All values below are estimates from a machine-learned model of what the named method would give, not calculations or measurements. Some random noise has been added.

The ML-predicted HSE06 result for the defect-defect binding energy of the Cr interstitial immediately neighbouring P occupying one O site in hexagonal La2O3 (remark: all defects neutral) is 3.9 eV.
Going by ML-predicted HSE06, the pairing energy (isolated neutral defects minus neutral pair, positive if bound) for Zn at an interstitial site paired with an extra B atom between lattice sites at nearest-neighbour distance in CdTe should be 1.8 eV.
The neutral binding energy (referenced to the two isolated neutral defects, positive if pairing is favoured) obtained with ML-predicted HSE06 for a single Te atom replacing As adjacent to Sn substituting for Ga in zinc-blende GaAs is about 0.7 eV.
The pair binding energy (energy of the isolated neutral defects minus that of the neutral pair) obtained with ML-predicted HSE06 for substitutional As on the P site paired with the Re_In substitutional defect at nearest-neighbour distance in zinc-blende InP is 0.4 eV.
The ML-predicted HSE06 neutral-pair binding energy (positive when the pair is more stable than its separate neutral parts) for a defect pair in BN (P63/mmc) with an interstitial Fe atom next to Ti at a site normally held by B is 2.1 eV.
